# Values estimated by a neural network for known or invented materials (not simulated directly)

Task: estimate the ML-r2SCAN+rVV10 result for two-layer Ga2Te5 (remark: this method failed a lab check).
Answer: work of separation 0.280 J/m²

Q: What does ML-hybrid DFT (HSE06) give for Co4Ti3As4 (Pm)?
A: The estimated band gap is 0.00 eV.

Q: What does ML-DFT (r2SCAN) give for the Ra6SbAs2(010) surface (C2/m)?
A: The surface energy is 0.31 J/m2.

Task: estimate the ML-RPBE result for the In6Ag2Sr(101) surface (P4/mmm).
Answer: adsorption energy of N by RPBE 0.97 eV

Q: What does ML-DFT (PBEsol) give for Li6Y9Ga23Ir3 (Immm)?
A: The estimated band gap is 0.00 eV.

Q: What does ML-DFT (r2SCAN) give for a Ni3B contact on AlGaAs2(001)?
A: The interface energy is 1.16 J/m².

Q: What does ML-r2SCAN+rVV10 with HSE06 band edges give for RbYS2(10-14) grown on SnO2(101)?
A: The valence offset (film less substrate) is 1.82 eV.

Task: estimate the ML-hybrid DFT (HSE06) result for ScYGeO5 (C2/c).
Answer: electronic permittivity 3.51